Approximate values from a learned model.

Calculations on O16SbSc3Ti5 (C2/m) with ML-r2SCAN+rVV10 yield a bulk modulus B_0 of 152 GPa.

Calculations on the ZnO–AlxGa1−xN (x = 0.0625) heterointerface, (10−10) orientation, at the in-plane lattice constant of ZnO with ML-HSE06 + SOC (remark: this method failed a lab check) yield a CBO (second layer relative to the first layer) of 0.3 eV.

With ML-DFT (r2SCAN), we obtain for Ba2O6PaY (P2_1/c) an effective hole mass of 2.3 m_0.

Calculations on Li3Sn4Te8 (C2/m) with ML-r2SCAN+rVV10 yield a formation energy of -0.5 eV per atom.

Calculations on the (0001) surface of BPtTi (P-3m1) with ML-DFT (r2SCAN) yield a specific surface energy of 1.1 J m⁻².

With ML-DFT (r2SCAN), we obtain for O6Pd2Rb3 (R-3) a formation energy of -1.0 eV per atom.

With ML-DFT (r2SCAN), we obtain for CNbSnTa (P-3m1) a bulk modulus B_0 of 173 GPa.

Calculations on R-3m RbErO2(0001) on P4/nmm LaCuOS(101) with ML-r2SCAN+rVV10 (remark: this method failed a lab check) yield a work per unit area to separate the interface into two free surfaces of 0.3 J m⁻².

Calculations on Sn2(SO4)F2·H2O (P2_1/c) with ML-hybrid DFT (HSE06) yield an estimated E_gap of 5.0 eV.

With ML-r2SCAN+rVV10 with HSE06 band edges, we obtain for interstitial H in CdIn4As4S (R3m) (remark: further charges may be stable) an ε(0/+1) − E_v of 0.5 eV.

Calculations on the a-SiO2/a-HfO2 interface with Tm–Nb oxide interlayer (cation ratio 50:50) with ML-DFT (r2SCAN) (remark: a learned potential made the glass; this method failed a lab check; the HfO2 is largely crystalline) yield a V_t shift of -0.08 V.

With ML-r2SCAN+rVV10 with HSE06 band edges, we obtain for an Ir(110) contact to 1L-GeSe (remark: this method failed a lab check) an n-type SBH of 0.8 eV.